Estimates for ideal, clean interfaces

Compound	Method	Remark	Work of separation [J/m²]
Fd-3m PrMg2(111) on Pm-3m SrHg(110)	ML-estimated r2SCAN+rVV10	-	1.39
P6222 NbSi2(10-11) on P63/mmc Ti2AlC(0001)	ML-estimated r2SCAN+rVV10	-	4.3
BaAg₅(0001) [P6/mmm] on a CaGa₄O₇(110) [C2/c] substrate	ML-estimated r2SCAN+rVV10	this method failed a lab check: work of separation	1.65
Ru₅Si₃(010) [Pbam] on a NdOCl(001) [P4/nmm] substrate	ML-estimated r2SCAN+rVV10	this method failed a lab check: work of separation	0.59
HfO₂(100) [Pca2₁] on a CdCN₂(01-12) [R-3m] substrate	ML-estimated r2SCAN+rVV10	-	1.04
Pt(001)/N-terminated TaN(10−12) (tungsten carbide structure) interface	ML-estimated r2SCAN+rVV10	this method has passed no lab check, and failed one on pairs that react	2.64
ZnF₂(110) [P4₂/mnm] on a HfPdSn(100) [F-43m] substrate	ML-estimated r2SCAN+rVV10	-	1.33
Ni₃Sn₄(100) [C2/m] on a Cu(110) [Fm-3m] substrate	ML-estimated r2SCAN+rVV10	-	2.74
Cr(110) [Im-3m] on a LiRhO₂(10-14) [R-3m] substrate	ML-estimated r2SCAN+rVV10	this method failed a lab check: work of separation	4.18
Fd-3m NdPt2(111) on P-31m PbSb2O6(11-20)	ML-estimated r2SCAN+rVV10	this method failed a lab check: work of separation	3.43
YIr₂(100) [Fd-3m] on a Cu₃VS₄(100) [P-43m] substrate	ML-estimated r2SCAN+rVV10	this method failed a lab check: work of separation	2.3
SmRh(111) [Pm-3m] on an In₂Ge₂O₇(010) [C2/m] substrate	ML-estimated r2SCAN+rVV10	this method failed a lab check: work of separation	3.17
PbSe(100) [Fm-3m] on an YNiBi(100) [F-43m] substrate	ML-estimated r2SCAN+rVV10	-	1.54
NbTe₄(111) [P4/mcc] on an Ir₃Si(101) [I4/mcm] substrate	ML-estimated r2SCAN+rVV10	-	2.23
HfPdSn(100) [F-43m] on a CdSe(100) [F-43m] substrate	ML-estimated r2SCAN+rVV10	-	1.93
Hf₂Si(211) [I4/mcm] on a RbSmSe₂(10-14) [R-3m] substrate	ML-estimated r2SCAN+rVV10	this method failed a lab check: work of separation	1.33
P4/mmm CoPt(100) on P21/c MoO2(010)	ML-estimated r2SCAN+rVV10	-	1.89
Ca₄Sb₂O(001) [I4/mmm] on a MgCN₂(01-12) [R-3m] substrate	ML-estimated r2SCAN+rVV10	-	0.48
Sb(0001)/SrSnO₃(001) (orthorhombic perovskite structure) interface	ML-estimated r2SCAN+rVV10	this method failed a lab check: a work of adhesion's change between two substrates	0.62
I4/mmm MoSi2(001) on P63/mmc BaAgSb(10-12)	ML-estimated r2SCAN+rVV10	this method failed a lab check: work of separation	1.5
LaNi₂(100) [Fd-3m] on an AgYTe₂(001) [P-42₁m] substrate	ML-estimated r2SCAN+rVV10	this method failed a lab check: work of separation	1.54
P-3m1 Ta2C(0001) on F-43m InAs(110)	ML-estimated r2SCAN+rVV10	this method failed a lab check: work of separation	2.6
PbF₂(110) [Fm-3m] on a MgMoO₄(110) [C2/m] substrate	ML-estimated r2SCAN+rVV10	-	0.45
NbAs(001) [I4₁md] on an Ir₂P(111) [Fm-3m] substrate	ML-estimated r2SCAN+rVV10	-	4.78
Hf₂S(0001) [P6₃/mmc] on a RbTmS₂(10-14) [R-3m] substrate	ML-estimated r2SCAN+rVV10	this method failed a lab check: work of separation	1.91
PrPt₂(100) [Fd-3m] on a TaS₂(0001) [P6₃/mmc] substrate	ML-estimated r2SCAN+rVV10	-	1.97
SiO₂(10-10) [P3₂21] on a CaMgC₂O₆(10-11) [R-3] substrate	ML-estimated r2SCAN+rVV10	-	1.64
Fm-3m Co2MnSi(111) on R-3c Ni3C(01-12)	ML-estimated r2SCAN+rVV10	-	4.35
Fm-3m HfN(100) on R-3 BiI3(0001)	ML-estimated r2SCAN+rVV10	this method failed a lab check: work of separation	0.9
ScPt(110) [Pm-3m] on a Cu₃Al(100) [Pmmn] substrate	ML-estimated r2SCAN+rVV10	-	2.87
KBr(100) [Fm-3m] on a CsF(100) [Fm-3m] substrate	ML-estimated r2SCAN+rVV10	-	0.2
Sn(110) [I4₁/amd] on a Ta₂C(0001) [P-3m1] substrate	ML-estimated r2SCAN+rVV10	-	3.28